GeSi4C5 (P63mc), N on C's site by an ML model of the study of a defect (r2SCAN+rVV10, against HSE06's band edges) (remark: further charges may be stable) -> defect's formation energy in mid-gap, under the growth that favours it 0.41 eV
Pd(110)/hexagonal La(0001) stack by ML-r2SCAN+rVV10 (remark: this method failed a lab check) -> work of separation 4.46 J/m²
Sr2InAlS5 (Cmc21), neutral S vacancy, S-rich by ML-r2SCAN+rVV10 -> formation energy 2.81 eV
Nb3Au2/N-terminated diamond(001) metal-semiconductor junction by ML-r2SCAN with HSE06 band edges (remark: this method failed a lab check) -> electron barrier 3.47 eV
YInO3/PbZrO3 interface (substrate: PbZrO3(001)) by an ML model of a dielectric-dependent hybrid+SOC (remark: this method failed a lab check) -> electron barrier from the first layer into the second -0.46 eV
VB2 on GaAs(110) by ML-r²SCAN -> interface energy 1.71 J/m²
MgCa2(AcO3)2 (R3, no. 146) by ML-r2SCAN+U -> mean electron effective mass 0.52 electron masses
amorphous Si0.77P0.23O2.12 by ML-r2SCAN with HSE06's shift (remark: a learned potential made the glass; this method failed a lab check) -> estimated Tauc gap 7.83 eV
SrHgO2 (Pnma, no. 62), (011) facet by an ML model of the study of adsorption in HSE06+D4 (starting from r2SCAN's structures) -> adsorption energy of F by HSE06+D4 1.16 eV
C2/m NbAs2(20-1) on P213 FeSi(100) by ML-r2SCAN+rVV10 with HSE06 band edges (remark: this method failed a lab check) -> electron barrier 0.76 eV
amorphous silicon aluminum scandium oxynitride (Al/(Si+Al+Sc) = 0.21, Sc/(Si+Al+Sc) = 0.11, N/(N+O) = 0.2) by ML-HSE (remark: a learned potential made the glass) -> estimated gap with tail states 4.55 eV
MoSc/amorphous Al2O3 stack by ML-r²SCAN (remark: a learned potential made the glass; this method failed a lab check) -> effective work function 3.46 eV
TlNaPbS2 (C2/m, no. 12) by ML-HSE -> estimated band gap 1.32 eV
Zn0.125Cd0.1875Mg0.6875S/Mg0.9375Hg0.0625S interface (substrate: GaAs(001)) by ML-HSE06+SOC (remark: this method failed a lab check) -> electron barrier from the first layer into the second -0.04 eV
BeMoO4 (C2/m) by ML-HSE06, on the structure from r2SCAN+U+rVV10 -> electronic permittivity 3.45
amorphous Be0.9Ge0.1O1.1 on InGaAs2 by ML-r2SCAN with hybrid band edges (remark: a learned potential made the glass; this method failed a lab check) -> electron barrier 3.48 eV
InSb3 (R-3m, no. 166) by ML-r2SCAN+rVV10 -> estimated band gap 0.00 eV
Bi2O2(SO4) (C2/c), interstitial Cr, in the growth that favours it most by ML-r2SCAN with HSE06 band edges (remark: further charges may be stable) -> formation energy with Fermi level in mid gap 2.30 eV
M-TbTaO4, Al_Ta by ML-DD-RSH-CAM (remark: further charges may be stable; 4f levels left out) -> transition level above valence band (0/-1) 2.05 eV
amorphous Ge0.54Sb0.06Se0.4 by ML-r2SCAN with HSE06's shift (remark: a learned potential made the glass; this method failed a lab check) -> estimated Tauc gap 0.57 eV
Pb2ZnMoO6 (R3, no. 146), (11-20) facet, from the bulk band edges by ML-HSE -> ionization potential 6.85 eV
BaIrO3 (Pnma), (100) surface by ML-r²SCAN -> surface energy 0.87 J/m²
ZrCu8In3 (Cm, no. 8) by ML-GGA-PBEsol -> resistivity at 300 K 28.1 μΩ cm
CsTlSn2S3 (C2, no. 5) by ML-r²SCAN -> electronic permittivity by r2SCAN 6.51